InSiPS (Cmc2₁) by ML-r²SCAN+rVV10 -> mh* 0.47 m_0
Ta₅Al₃B (P6₃/mcm) by ML-r²SCAN, quasi-harmonic to first order -> r²SCAN orientation-averaged coefficient of linear thermal expansion at room temperature 6.3 10⁻⁶/K
Y₃In₃ZrTe₈ (R-3m) by ML-r²SCAN+rVV10 -> shear modulus G 21.5 GPa
β-Al₀.₇₅In₀.₅Ga₀.₇₅O₃/β-Al₁.₅Ga₀.₅O₃ heterostructure, pseudomorphic on β-Ga₂O₃(001) by an ML model of a dielectric-dependent hybrid with spin–orbit coupling (remark: this method failed a lab check) -> ΔEc (β-Al₁.₅Ga₀.₅O₃ relative to β-Al₀.₇₅In₀.₅Ga₀.₇₅O₃) 1.20 eV
ZrNb₃Sb₈ (Cm) by ML-r²SCAN -> enthalpy of formation -0.35 eV per atom
Li3CsI4 (I4/mmm) by ML-HSE06 -> predicted bandgap 4.81 eV
Sr2Hf2Ge3O12 (Cmc21) by ML-r²SCAN -> shear modulus G 58 GPa
glassy Ge₀.₆₈Si₀.₃₂O₂ by ML-r²SCAN with HSE06's shift (remark: a learned potential made the glass; this method failed a lab check) -> predicted Tauc-plot optical bandgap 5.31 eV
In₃RhS₆ (R3) by ML-r²SCAN+rVV10 -> incompressibility 93 GPa
SrBa2Sn2 (I4/mmm), Sr migration by the vacancy mechanism, path: the easiest by ML-r²SCAN on a learned potential's paths -> activation energy for migration 0.92 eV
In₀.₅₆₂₅Al₀.₁₈₇₅Ga₀.₂₅As₀.₅P₀.₅/In₀.₁₂₅Ga₀.₈₇₅As₀.₇₅P₀.₂₅ heterostructure, pseudomorphic on In₀.₂₅Ga₀.₇₅As(001) by ML-HSE06 with spin–orbit coupling (remark: this method failed a lab check) -> ΔEc (In₀.₁₂₅Ga₀.₈₇₅As₀.₇₅P₀.₂₅ relative to In₀.₅₆₂₅Al₀.₁₈₇₅Ga₀.₂₅As₀.₅P₀.₅) -0.07 eV
SrWO₄ (strontium tungstate) (P2/c), Sr vacancy (v(Sr)) diffusion, ion charge: 2, path: the easiest by ML-r²SCAN+U on a learned potential's paths -> activation energy for migration 1.60 eV
Rb₂GdYHfS₆ (C2/m) by ML-r²SCAN+rVV10 -> predicted bandgap 2.33 eV
P42/mnm TaO2(110) on I4/mmm Rb2CaH4(001) by ML-r²SCAN+rVV10 (remark: this method failed a lab check) -> work per unit area to separate the interface into two free surfaces 0.69 J/m^2
CoPt(001) [P4/mmm]/TaN(11-20) [P-6m2] interface, coincidence cell 2 by ML-r²SCAN+rVV10 (remark: this method failed a lab check) -> work per unit area to separate the interface into two free surfaces 4.41 J/m^2
β-Al₀.₅In₀.₂₅Ga₁.₂₅O₃/β-Al₁.₂₅Ga₀.₇₅O₃ heterostructure, pseudomorphic on β-Al₀.₂₅Ga₁.₇₅O₃(−201) by an ML model of a dielectric-dependent hybrid with spin–orbit coupling (remark: this method failed a lab check) -> ΔEv (β-Al₀.₅In₀.₂₅Ga₁.₂₅O₃ relative to β-Al₁.₂₅Ga₀.₇₅O₃) 0.46 eV